ML estimates for known or invented materials (not calculations).

Ba2NiO6Te (Fm-3m) was studied in ML-r2SCAN+U, where its elastic constant (C11) equals 217 GPa.
Within ML-r2SCAN meta-GGA, InO8 (I4/mmm) is found to have an elastic constant (C11) of 69 GPa.
Co2N6P3 (C2/c) was studied in ML-r2SCAN meta-GGA, where its elastic constant (C11) equals 327 GPa.
Within ML-r2SCAN meta-GGA, Cu2Ga3Ho3Pd15Zn6 (Cmcm) is found to have an elastic constant (C11) of 203 GPa.
Cu3Ge12Pd6TaTi2 (Pm) was studied in ML-r2SCAN meta-GGA, where its elastic constant (C11) equals 198 GPa.
HgMn4S8 (F-43m) was studied in ML-r2SCAN meta-GGA, where its elastic constant (C11) equals 76 GPa.
Within ML-r2SCAN meta-GGA, Ge2Ir2Sr (I4/mmm) is found to have an elastic constant (C11) of 234 GPa.
Within ML-r2SCAN+rVV10, Y2InTe4 (Fd-3m) is found to have an elastic constant (C11) of 49 GPa.
Cu3O12Se2Te (Pca21) was studied in ML-r2SCAN meta-GGA, where its elastic constant (C11) equals 114 GPa.
ClMnP (P-1) was studied in ML-r2SCAN meta-GGA, where its elastic constant (C11) equals 81 GPa.
Within ML-r2SCAN meta-GGA, AgGaCr4Te8 (F-43m) is found to have an elastic constant (C11) of 83 GPa.
Y2CuPdSi4 (Amm2) was studied in ML-r2SCAN meta-GGA, where its elastic constant (C11) equals 184 GPa.
Au2CaTm (Fm-3m) was studied in ML-r2SCAN meta-GGA, where its elastic constant (C11) equals 114 GPa.
Within ML-r2SCAN+U, Bi2Mg7NiO20Rb3 (Cm) is found to have an elastic constant (C11) of 139 GPa.
Within ML-r2SCAN meta-GGA, Ac5BrO10 (P21/c) is found to have an elastic constant (C11) of 135 GPa.
BaO6SnW (P-31c) was studied in ML-r2SCAN meta-GGA, where its elastic constant (C11) equals 202 GPa.
Within ML-r2SCAN meta-GGA, NO2SiY (C2/c) is found to have an elastic constant (C11) of 230 GPa.
C14H19BrO5 (P1) was studied in ML-r2SCAN+rVV10, where its elastic constant (C11) equals 22 GPa.
Hf3NSc (Pm-3m) was studied in ML-r2SCAN meta-GGA, where its elastic constant (C11) equals 211 GPa.
Within ML-r2SCAN+rVV10, InS2Sb (P4/mmm) is found to have an elastic constant (C11) of 110 GPa.
Ra3TiRu2O9 (P-3m1) was studied in ML-r2SCAN meta-GGA, where its elastic constant (C11) equals 304 GPa.
Within ML-r2SCAN meta-GGA, Fe2Hf4N (Fd-3m) is found to have an elastic constant (C11) of 291 GPa.
Within ML-r2SCAN meta-GGA, Cu5EuTi (R-3m) is found to have an elastic constant (C11) of 168 GPa.
Mn4ThZr (F-43m) was studied in ML-r2SCAN meta-GGA, where its elastic constant (C11) equals 140 GPa.